Machine-learning estimates, not calculations

We ran estimated r2SCAN+rVV10 on P63/mmc Hf(0001) on Fm-3m RbCl(100) (remark: this method failed a lab check: work of separation) and found that its work of separation is 0.43 J/m².
When a monoclinic Sr2Ru3O10(100)/hexagonal TaSi2(0001) stack is calculated with estimated r2SCAN+rVV10, the work of separation is 2.6 J/m².
When an orthorhombic YGe(001)/tetragonal PrOBr(001) stack is calculated with estimated r2SCAN+rVV10 (remark: this method failed a lab check: work of separation), the work of separation is 0.41 J/m².
When Ti(0001) bonded to YAlO3(100) (orthorhombic perovskite type) is calculated with estimated r2SCAN+rVV10 (remark: this method failed a lab check: a work of adhesion's change between two substrates), the work of separation is 2.5 J/m².
When a bcc W(100)/orthorhombic Te2SO7(010) stack is calculated with estimated r2SCAN+rVV10 (remark: this method failed a lab check: work of separation), the work of separation is 1.11 J/m².
We ran estimated r2SCAN+rVV10 on R-3m PtTe(0001) on P63mc CdS(10-10) (remark: this method failed a lab check: work of separation) and found that its work of separation is 0.49 J/m².
When I4/mcm Ta2Si(112) on Pm-3m ScAl3(111) is calculated with estimated r2SCAN+rVV10, the work of separation is 3.33 J/m².
We ran estimated r2SCAN+rVV10 on Pnma Ni2Ge(100) on Pnma NiGe(101) and found that its work of separation is 2.79 J/m².
When a L12 CuAu3(100)/monoclinic Ga2Se3(010) stack is calculated with estimated r2SCAN+rVV10 (remark: this method failed a lab check: work of separation), the work of separation is 1.26 J/m².
When a cubic CoGa(110)/C40 TaGe2(10-10) stack is calculated with estimated r2SCAN+rVV10, the work of separation is 2.92 J/m².
When a monoclinic Ni5Ge3(100)/cubic NaF(100) stack is calculated with estimated r2SCAN+rVV10 (remark: this method failed a lab check: work of separation), the work of separation is 0.65 J/m².
When a tetragonal Ni3P(110)/fcc Al(111) stack is calculated with estimated r2SCAN+rVV10, the work of separation is 2.83 J/m².
We ran estimated r2SCAN+rVV10 on a cubic SrTl(111)/rhombohedral La4Ti3O12(0001) stack (remark: this method failed a lab check: work of separation) and found that its work of separation is 1.71 J/m².
When a monoclinic Co2Al9(001)/delafossite CuCrO2(01-12) stack is calculated with estimated r2SCAN+rVV10 (remark: this method failed a lab check: work of separation), the work of separation is 1.88 J/m².
When a hexagonal NbSi2(0001)/β-Ta2N(10-10) stack is calculated with estimated r2SCAN+rVV10, the work of separation is 3.97 J/m².
When a cubic VN(100)/tetragonal CaHCl(001) stack is calculated with estimated r2SCAN+rVV10 (remark: this method failed a lab check: work of separation), the work of separation is 0.32 J/m².
When P63/m Ti3Se4(10-10) on C2/m Ta2Te3(20-1) is calculated with estimated r2SCAN+rVV10, the work of separation is 0.94 J/m².
We ran estimated r2SCAN+rVV10 on a L12 VIr3(100)/tetragonal TaMoN(001) stack and found that its work of separation is 3.31 J/m².
We ran estimated r2SCAN+rVV10 on a C15 YNi2(110)/monoclinic TaSb2(001) stack and found that its work of separation is 3.44 J/m².
When a hexagonal MoN(10-11)/monoclinic LaTaO4(100) stack is calculated with estimated r2SCAN+rVV10 (remark: this method failed a lab check: work of separation), the work of separation is 2.35 J/m².
When a hexagonal Y5Ge3(10-10)/wurtz-stannite AgCd2GaS4(010) stack is calculated with estimated r2SCAN+rVV10 (remark: this method failed a lab check: work of separation), the work of separation is 2.29 J/m².
We ran estimated r2SCAN+rVV10 on a tetragonal Si3Ge(112) [diamond structure (110)]/cubic PbTiO3(110) stack and found that its work of separation is 2.16 J/m².
We ran estimated r2SCAN+rVV10 on a cubic RhSi(111)/hexagonal BN(0001) stack (remark: this method failed a lab check: work of separation) and found that its work of separation is 0.63 J/m².
When a tetragonal Ta2Ni(110)/hcp Os(10-11) stack is calculated with estimated r2SCAN+rVV10, the work of separation is 6.57 J/m².